Rough figures, taken from calculations and perturbed at random

approximate HSE predicts that the C_Si–P_Si complex in 3C-SiC in F-43m has a binding energy (positive if they attract) (between neutral defects) of 0.25 eV. approximate HSE predicts that the C_O–Mg_Hf complex in o-HfO2 in Pca21 (remark: the host may rearrange around Mg_Hf(0)) has a binding energy (positive if they attract) (between neutral defects) of 5.64 eV.